Approximate values from a learned model for known or invented materials (not simulated directly):

[ML-DFT (r2SCAN)] Zr₂IrAl₃ (space group P6₃/mmc, No. 194): elastic constant (C11) = 263 GPa
[ML-DFT (r2SCAN)] RaZn₂GeBiF₁₃ (space group P1̄, No. 2): elastic constant (C11) = 87 GPa
[ML-DFT (r2SCAN)] Ba₁₉Sm₃Al₆Zn₂Pd₁₂ (space group R3, No. 146): elastic constant (C11) = 44 GPa
[ML-DFT (r2SCAN)] SrTi₂Ta₂ (space group P4/mbm, No. 127): elastic constant (C11) = 147 GPa
[ML-DFT (r2SCAN)] Sr2IrRhIn4 (space group Amm2): elastic constant (C11) = 94 GPa
[ML-DFT (r2SCAN)] Zr8Al15In4C2N (space group P1): elastic constant (C11) = 213 GPa
[ML-DFT (r2SCAN)] LaGaAu₆ (space group P4/mmm, No. 123): elastic constant (C11) = 127 GPa
[ML-DFT (r2SCAN)] MgP₃ (space group Pmmn, No. 59): elastic constant (C11) = 126 GPa
[ML-DFT (r2SCAN)] LiPd₅Se₈ (space group F4̄3m, No. 216): elastic constant (C11) = 97 GPa
[ML-DFT (r2SCAN)] CaZn (space group Pm-3m): elastic constant (C11) = 55 GPa
[ML-DFT (r2SCAN)] Hf₃NiAsPRh₃ (space group Pmma, No. 51): elastic constant (C11) = 301 GPa
[ML-DFT (r2SCAN)] Ba₃Zn₅ (space group Cmmm, No. 65): elastic constant (C11) = 41 GPa
[ML-DFT (r2SCAN)] Ca₃GaC (space group R32, No. 155): elastic constant (C11) = 68 GPa
[ML-DFT (r2SCAN)] Cu₂MnGe (space group P4/mmm, No. 123): elastic constant (C11) = 179 GPa
[ML-DFT (r2SCAN)] Ba₂SrCaZrCu (space group Fdd2, No. 43): elastic constant (C11) = 32 GPa
[ML-r²SCAN+U] FeCrSbO6 (space group P-31c): elastic constant (C11) = 356 GPa
[ML-DFT (r2SCAN)] Sr₃Al₁₂Co₆Sb₄ (space group P3m1, No. 156): elastic constant (C11) = 172 GPa
[ML-DFT (r2SCAN)] URePd₄ (space group Pbam, No. 55): elastic constant (C11) = 261 GPa
[ML-DFT (r2SCAN)] Y₁₀Sc₆Cu₆Te₄Ir₉ (space group Im3̄m, No. 229): elastic constant (C11) = 165 GPa
[ML-DFT (r2SCAN)] Sr₅Ag₆Hg₃F₂₂ (space group P2₁2₁2₁, No. 19): elastic constant (C11) = 84 GPa
[ML-DFT (r2SCAN)] Ti2MnGa2 (space group P4/mbm): elastic constant (C11) = 202 GPa
[ML-DFT (r2SCAN)] Lu3Gd5O12 (space group I212121): elastic constant (C11) = 227 GPa
[ML-DFT (r2SCAN)] YSi₂Ag₃Pt₂ (space group P2₁/m, No. 11): elastic constant (C11) = 189 GPa
[ML-DFT (r2SCAN)] CaRuNiB2 (space group I-4m2): elastic constant (C11) = 280 GPa
[ML-r²SCAN+rVV10] Bi₂Sn₃Se₆ (space group R3̄m, No. 166): elastic constant (C11) = 86 GPa
[ML-DFT (r2SCAN)] Bi₂Pd₉Sb (space group P4/mmm, No. 123): elastic constant (C11) = 187 GPa
[ML-r²SCAN+rVV10] ZnCl₂ (space group Ibam, No. 72): elastic constant (C11) = 21 GPa
[ML-DFT (r2SCAN)] URh₂In₂ (space group P4/mbm, No. 127): elastic constant (C11) = 167 GPa
[ML-DFT (r2SCAN)] Sb₂IrPdGe₄ (space group Amm2, No. 38): elastic constant (C11) = 176 GPa
[ML-DFT (r2SCAN)] PtTi₂ (space group Cccm, No. 66): elastic constant (C11) = 271 GPa
[ML-DFT (r2SCAN)] Ni₃Mn₄Al (space group C2/m, No. 12): elastic constant (C11) = 226 GPa
[ML-DFT (r2SCAN)] Y10Si3Se7 (space group C2/m): elastic constant (C11) = 145 GPa